Approximate values from a learned model for known or invented materials (not simulated directly)

With ML-r²SCAN, we obtain for TaZnGaAl [I-4m2] an average linear thermal expansivity at T = 300 K of 10.5 ×10⁻⁶ K⁻¹.

With ML-r2SCAN, quasi-harmonic to first order, we obtain for La2Mo3O12 [C2/c] a r2SCAN-calculated average linear thermal expansivity at T = 300 K of 8.0 ×10⁻⁶ K⁻¹.

Calculations on Ba2InGaO5 [Cmc2_1] with ML-r²SCAN yield an average linear thermal expansivity at T = 300 K of 11.0 ×10⁻⁶ K⁻¹.

With ML-r2SCAN+rVV10, we obtain for Ba2CaHgTe4 [I-42m] an average linear thermal expansivity at T = 300 K of 14.4 ×10⁻⁶ K⁻¹.